Properties predicted by machine learning for known or invented materials (not first-principles results)

According to ML-r²SCAN+U and HSE06, Sr3Ga2S4O2 (space group P63/m, no. 176) has an electronic permittivity of 4.18.